Surrogate-model predictions

At the estimated HSE06 level, one P atom in place of a host O atom paired with Si substituting for Ce at nearest-neighbour distance in fluorite CeO2 (remark: shallow levels aren't counted) shows a +7/+5 charge-state transition energy above the VBM of 1.09 eV.
According to ML-estimated r2SCAN, Zr migration by the vacancy mechanism in ZnTe (F-43m) (zinc-blende, on Zn's site, paired with a vacancy of Zn, charge 0) has a migration energy of 1.48 eV.
According to ML-predicted HSE06, the Zr_Ga-Zr_Ga complex in zinc-blende GaP has a binding energy with pair and constituents neutral of 0.66 eV.
According to surrogate HSE06, one Ta atom in place of a host Al atom directly beside the S_N substitutional defect in wurtzite AlN (P63mc) has a binding energy for S_N(+1) + Ta_Al(0) → S_N–Ta_Al(+1) of 0.6 eV.
At the ML-predicted r2SCAN level, Cr interstitial with charge +1 in GeO2 (α-quartz) shows a migration barrier of 0.37 eV.
According to ML-HSE06, a nearest-neighbor pair of Te in place of one O atom and Sc replacing a Zr atom in m-ZrO2 has a binding energy (attraction positive) for Sc_Zr(-1) + Te_O(0) → Sc_Zr–Te_O(-1) of 0.43 eV.
According to ML-estimated HSE06, the P_La-O_i pair in hexagonal La2O3 (remark: shallow levels aren't counted) has a 0/-2 level, VBM-referenced of 4.02 eV.
At the ML-estimated HSE06 level, bromine on the oxygen site next to an oxygen atom occupying a hafnium site in monoclinic HfO2 shows a pair binding energy at total charge +2 of 1.59 eV.
According to ML-estimated HSE06, P on Si's site next to interstitial Cl in orthorhombic Si2N2O has a binding energy (positive if they attract) (P_Si(-1) + Cl_i(-1) → P_Si–Cl_i(-2)) of 0.62 eV.
At the ML-estimated r2SCAN level, Ga on interstitial sites in the +1 charge state in α-quartz SiO2 shows an activation energy for migration of 0.29 eV.
According to ML-HSE06, Ag on the Si sublattice as a nearest neighbour of a single Cl interstitial in c-Si (remark: shallow levels aren't counted) has a 0/-1 thermodynamic level below the CBM of 0.24 eV.
At the surrogate HSE06 level, the F_O substitutional defect immediately neighbouring a single P atom replacing In in cubic In2O3 shows a binding energy (positive if they attract) (F_O(+1) + P_In(0) → F_O–P_In(+1)) of 0.63 eV.
At the surrogate HSE06 level, Al at a site normally held by Zn directly beside the Sn-on-Zn substitution in InGaZnO4 (P2/m) (an ordered alloy) (remark: shallow levels aren't counted) shows a +2/+1 thermodynamic level (from VBM) of 2.78 eV.
At the ML-estimated HSE06 level, the N_B-Cu_i complex in bulk hexagonal BN (remark: shallow levels aren't counted) shows a transition level above valence band (+2/+1) of 0.35 eV.
At the estimated HSE06 level, Li on Zn's site next to interstitial Zn in wurtzite ZnO (P63mc) shows a binding energy (positive if they attract) (Li_Zn(-1) + Zn_i(+2) → Li_Zn–Zn_i(+1)) of 2.31 eV.
According to surrogate HSE06, a complex of an In_Si substitution and substitutional Mn on the Hf sublattice in hafnon, HfSiO4 has a binding energy (positive if they attract) (In_Si(-1) + Mn_Hf(-3) → In_Si–Mn_Hf(-4)) of -0.8 eV.
According to ML-predicted r2SCAN, vacancy-assisted Te on O sites (with V_O) carrying total charge +1 in ZrSiO4 (zircon-type) has a migration barrier of 4 eV.
At the ML-predicted r2SCAN level, diffusing Te interstitials in the 0 charge state in ZnSe (F-43m) (zinc-blende) shows an activation energy for migration of 0.75 eV.
According to surrogate HSE06, interstitial H with charge -1 in TiO2 (anatase) has a migration barrier of 0.8 eV.
At the ML-estimated HSE06 level, a vacancy on the Si sublattice immediately neighbouring Li occupying one C site in 4H-SiC (remark: shallow levels aren't counted) shows a +2/+1 charge-state transition energy above the VBM of 0.07 eV.
At the ML-predicted HSE06 level, the Cu_i-H_i complex in theta-Al2O3 shows a binding energy (Fermi level at the conduction band's bottom) of 0 eV.
At the estimated HSE06 level, substitutional Si on the C sublattice paired with interstitial Be in diamond shows a complex binding energy with E_F at mid-gap of -0.11 eV.
At the ML-HSE06 level, the B_Mg-Be_Mg complex in B1 MgO shows a binding energy (positive if they attract) (B_Mg(0) + Be_Mg(0) → B_Mg–Be_Mg(0)) of 1.26 eV.
At the surrogate HSE06 level, Mg on the Al sublattice as a nearest neighbour of Si on the As sublattice in zinc-blende AlAs shows an energy released by the reaction Mg_Al(-1) + Si_As(-1) + h⁺ → Mg_Al–Si_As(-1) of -0.12 eV.
At the ML-predicted HSE06 level, substitutional N on the Ge site and the Zn-on-Ge substitution side by side in Ge-I shows a defect-pair binding energy for N_Ge(+1) + Zn_Ge(-2) → N_Ge–Zn_Ge(-1) of 1.41 eV.
According to surrogate HSE06, a Ta substitutional on Sn neighboring interstitial vanadium in rutile SnO₂ (No. 136) (remark: shallow levels aren't counted) has a donor level (+1/0) above E_v of 2.81 eV.
At the surrogate HSE06 level, one As atom in place of a host Zr atom adjacent to Te on the O sublattice in HfZrO4 (Pc) (an ordered alloy) (remark: shallow levels aren't counted) shows a +5/+3 transition level relative to the CBM (downward) of 4.4 eV.
According to ML-estimated HSE06, the F_S-V_W pair in bulk 2H-WS2 has a binding energy with pair and constituents neutral of 2.48 eV.
At the ML-HSE06 level, Te on Cd's site next to interstitial Cr in zinc-blende CdTe shows an energy released by the reaction Te_Cd(0) + Cr_i(+1) → Te_Cd–Cr_i(+1) of 0.42 eV.
At the estimated HSE06 level, Zr substituting for W beside substitutional Ta on the W sublattice in bulk 2H-WSe2 (remark: shallow levels aren't counted) shows a -1/-2 level relative to the VBM of 0.61 eV.
At the ML-estimated HSE06 level, a Cu interstitial beside La in place of one Ca atom in fluorite CaF2 shows a E_B (neutral) of 2.33 eV.
According to estimated HSE06, the C_i defect and Mg substituting for Ga side by side in wurtzite GaN (remark: shallow levels aren't counted) has a depth of the +1/0 level below the CBM of 1.51 eV.